# Learned estimates of DFT results for known or invented materials (not simulated directly)

With ML-r2SCAN, we obtain for Nb3W (No. 71) a plasma frequency of 7.55 eV.
With ML-HSE06, we obtain for AsBiO6Pt (No. 163) an electronic part of the relative permittivity (εel) of 5.50.